1. Sc4As3PdSe3 (P4/mmm), (113) surface: an ML model of the study of adsorption in HSE06 (starting from r2SCAN's structures) ΔE_S* (HSE06) -0.68 eV
2. Al5Ni21AgPt18 (I4/mmm), (110) surface: an ML model of the study of adsorption in HSE06+D4 (starting from r2SCAN's structures) ΔE_ads of H (HSE06-D4) -0.87 eV
3. CuPtAsO6 (P-31c), (0001) surface: ML-r2SCAN ΔE_ads(H₂O) at the r²SCAN level -0.92 eV
4. (114) CaGeRh surface (P4/nmm): an ML model of the study of adsorption in HSE06+D4 (starting from r2SCAN's structures) ΔE_ads of H (HSE06-D4) -0.76 eV
5. (110) Dy₄Rh₃Zn surface (P4/mmm): an ML model of the study of adsorption in HSE06 (starting from r2SCAN's structures) ΔE_H* (HSE06) -0.91 eV
6. (101) CoLaSb₂ surface (P4/nmm): ML-RPBE oxygen adsorption energy calculated with the RPBE functional -0.97 eV
7. (010) Ba₃PbSc₈Se₁₆ surface (Cmc2₁): an ML model of the study of adsorption in HSE06 (starting from r2SCAN+rVV10's structures) ΔE_O* (HSE06) 0.73 eV
8. (321) Ge₇Ir₃ surface (Im-3m): ML-r2SCAN r²SCAN adsorption energy of C 3.27 eV